The following values are all machine-learning estimates of the named functional's results, rather than calculations or measurements. Some random noise has been added.

Turning to an extra gold atom between lattice sites bound to the vacancy-dopant cluster B4V in silicon-I, the surrogate DFT-HSE06 interstitial trapping energy (energy before capture minus energy after, neutral charge states throughout) amounts to 4.47 eV.
The entry for the complex formed by a manganese substitutional and a zinc substitutional in diamond-cubic Ge records the surrogate DFT-HSE06 binding energy of the complex (energy released on pairing) for neutral pair from neutral constituents as about 0.02 eV.
Checked the surrogate DFT-HSE06 Eb (positive = bound) for neutral pair from neutral constituents for the Vac_Si–La_Si center in zirconium(IV) silicate (I41/amd) and got 2.4 eV.
Note on Sb on Ge's site next to interstitial S in diamond-cubic Ge (Fd-3m): association energy (positive if bound) for neutral pair from neutral constituents with surrogate DFT-HSE06 is 0.77 eV.
If you need the sequential binding energy (energy with which the preformed neutral cluster holds one further neutral interstitial) for the niobium interstitial held at a single N4V defect in Si, surrogate DFT-HSE06 gives about -0.3 eV.
We consider the Pd(111)/BaO-terminated BaSnO$_{3}$(001) (cubic perovskite structure) interface after the addition of sulfur at 2.9 atoms per nm² (remark: not checked against measurements), for which the surrogate DFT-r2SCAN work of separation is about 0.4 J m⁻².
With exchange and correlation described by surrogate DFT-HSE06, the attachment energy (one extra neutral interstitial joining a neutral cluster, positive if bound) for diamond-cubic Ge containing copper at an interstitial site attached to a vacancy whose nearest neighbours include one Te is 3.01 eV.
Q: What is the surrogate DFT-HSE06 binding energy E_b (neutral defects, > 0 is attractive) for the vacancy–Cu complex (V_{O}–Cu_{Mg}) in rock-salt MgO? A: 5.1 eV.
As for the Bi(0001)/GaN(10$\bar{1}$0) (wurtzite structure) stack with 8.4e14 atoms/cm² of hydrogen between the layers (remark: not checked against measurements), the impurity-modified work of separation with surrogate DFT-r2SCAN comes out at about 0.1 J m⁻².
